Estimated by a model fitted to DFT

Q: What does ML-estimated HSE06 give for a complex of a Ge_Si substitution and an extra, interstitial Be atom in alpha-quartz SiO2 (remark: shallow levels aren't counted)?
A: The ε(+2/+1) above the valence band maximum is 3.9 eV.

Q: What does ML-estimated HSE06 give for the 1NN complex of Re on the In sublattice with the I_O substitutional defect in bixbyite In2O3?
A: The equilibrium binding energy at the host's own trapped hole's level is -2.43 eV.

Task: estimate the ML-estimated HSE06 result for oxygen in place of one silicon atom next to a sodium interstitial in 4H-SiC.
Answer: binding energy (positive if they attract) (O_Si(0) + Na_i(+1) → O_Si–Na_i(+1)) 1.13 eV

Q: What does surrogate HSE06 give for tin in place of one gallium atom next to a fluorine interstitial in alpha-GaN?
A: The binding energy (positive if they attract) (between neutral defects) is 3.14 eV.

Task: estimate the ML-predicted HSE06 result for a nearest-neighbor pair of a vacant oxygen site and arsenic in place of one nitrogen atom in Si2N2O in Cmc21.
Answer: energy lowering upon pairing, As_N(0) + v_O(-2) → As_N–v_O(-2) 1.69 eV

Q: What does ML-HSE06 give for a vacancy of O next to interstitial vanadium (V, which isn't a vacancy) in α-SnO in P4/nmm?
A: The complex binding energy (> 0 is attractive) for neutral pair from neutral constituents is 0.94 eV.

Task: estimate the ML-predicted HSE06 result for Cu replacing a Hf atom next to W substituting for Hf in baddeleyite-type HfO2.
Answer: binding energy (positive if they attract) (Cu_Hf(-3) + W_Hf(+1) → Cu_Hf–W_Hf(-2)) 1.07 eV

Q: What does ML-estimated HSE06 give for Al on Ge's site next to Cl on O's site in quartz-type GeO2 (remark: shallow levels aren't counted)?
A: The ε(+1/0) above the valence band maximum is 0.64 eV.